Compound; Space group; System; Theory; Remark; Result
NiMoRe2; I4/mmm, no. 139; -; ML-r2SCAN; -; bulk modulus 327 GPa
Nb7MoN12; Pm, no. 6; -; ML-r2SCAN; -; electron-phonon resistivity at 300 K 149 μΩ-cm
Sr2CS3; Pnma; C on S's site; ML-HSE06; further charges may be stable; transition level ε(+1/0) measured from the VBM 1.6 eV
a-As34Sb9Se45S12; -; -; an ML model of a learned potential; -; volumetric mass density 4.2 g cm⁻³
K2NaAsO4(10-1); P21/m, no. 11; -; ML-RPBE; -; E_ads(C) from RPBE 4.8 eV
Hf4Al13Fe3Ru20; P4/mmm, no. 123; -; ML-r2SCAN; -; estimated band gap Eg 0.0 eV
Sr3Li3Sc3Zn2F22; Cm; -; ML-r2SCAN; -; hole effective mass mp* 17 m_e
a-Se83S17; -; -; an ML model of a learned potential; -; volumetric mass density 3.7 g cm⁻³
RbPb2I2Br3; I-42m, no. 121; -; ML-HSE06; -; estimated band gap Eg 3.2 eV
Te impurity in Ni at T = 450 K; -; -; ML-r2SCAN; -; Gibbs energy of GB segregation -0.9 eV
YS/ZnO (000-1) stack; -; -; ML-r2SCAN with HSE06 band edges; this method failed a lab check; n-type Schottky barrier 0.1 eV
Pd (110)/Cu2CdGeSe4 (001); -; -; ML-r2SCAN+rVV10; this method failed a lab check; ideal work of separation 2.0 J/m^2
amorphous Si65Ti21La14 oxide; -; -; ML-r2SCAN; a learned potential made the glass; ΔE_form -3.1 eV/atom
BaPdAs; P213, no. 198; migration of the barium vacancy, path: the easiest; ML-r2SCAN on a learned potential's paths; -; activation energy for migration 1.2 eV
V7ZnCd7In8CoF48(13-1); C2, no. 5; -; ML-r2SCAN+U; -; E_vac − E_VBM 5.3 eV
a-Ge10Se68S22; -; -; ML-r2SCAN+rVV10; a learned potential made the glass; per-atom formation energy 0.0 eV/atom